Within ML-r²SCAN+rVV10 with HSE06 band edges, P42/mnm SnO2(101) on Pnma SrY2O4(100), fit 2 is found to have a CBO (film relative to the substrate) of -3.77 eV.
monoclinic Bi2Se3O10(110) covered by orthorhombic BaI2(100), lattice match 2 was studied in ML-r²SCAN+rVV10 with HSE06 band edges, where its CBO (film relative to the substrate) equals 1.00 eV.
tetragonal BaS3(101) covered by α-Li3N(10-10) was studied in ML-r²SCAN+rVV10 with HSE06 band edges, where its CBO (film relative to the substrate) equals 0.68 eV.
Pnma Sr3GeO(100) on Fd-3m C(111), fit 3 was studied in ML-r²SCAN+rVV10 with HSE06 band edges, where its CBO (film relative to the substrate) equals -2.97 eV.
P-3m1 SnS2(0001) on Fm-3m NdN(100), fit 2 was studied in ML-r²SCAN+rVV10 with HSE06 band edges (remark: 4f levels left out), where its CBO (film relative to the substrate) equals 0.12 eV.
Within ML-r²SCAN+rVV10 with HSE06 band edges, hexagonal ScAl3C3(0001) covered by rhombohedral GaF3(01-12) is found to have a CBO (film relative to the substrate) of -0.10 eV.
cubic CuCl(110) covered by tetragonal BaWO4(001) was studied in ML-r²SCAN+rVV10 with HSE06 band edges, where its CBO (film relative to the substrate) equals 0.93 eV.
Within ML-r²SCAN+rVV10 with HSE06 band edges, trirutile MgTa2O6(100) covered by InSe(0001) (P6_3/mmc) is found to have a CBO (film relative to the substrate) of -0.04 eV.